# A fitted model's guesses for known or invented materials (not simulated directly)

ML-DFT-r2SCAN predicts that BOBr [P4/nmm] has a hole-polaron mass m$_{pol}$ of 2.7 mₑ.